# Approximate values from a learned model

tetragonal YAgOCl2 (P4/nmm); ML-HSE06; estimated band gap: 3.39 eV
rhombohedral Ge2PdPtO8 (R3); ML-HSE06; estimated band gap: 2.27 eV
trigonal BaRaSnIrO6 (P3); ML-HSE06; estimated band gap: 1.18 eV
monoclinic Ba2LaNbSe6 (C2/m); ML-GW (G0W0@r2SCAN); estimated band gap: 1.12 eV
orthorhombic La2Cr3O12 (Fddd); ML-HSE06; estimated band gap: 3.64 eV
Si5Ge4P8Se5 (P21/m); ML-HSE06; estimated band gap: 1.22 eV
tetragonal RaBiO3 (I4/m); ML-HSE06; estimated band gap: 0.10 eV
rhombohedral LiGaGeSi4As2 (R3m); ML-HSE06; estimated band gap: 0.74 eV
triclinic Cu2Mn3V(AlO4)6 (P1); ML-HSE06; estimated band gap: 1.76 eV
Ca8PtN4 (Pnma); ML-HSE06; estimated band gap: 0.00 eV
monoclinic Co4O(EuO4)2 (P21/c); ML-DD-r2SCANH with spin-orbit coupling; estimated band gap: 2.08 eV
orthorhombic KMoReO7 (Cmc21); ML-HSE06; estimated band gap: 3.91 eV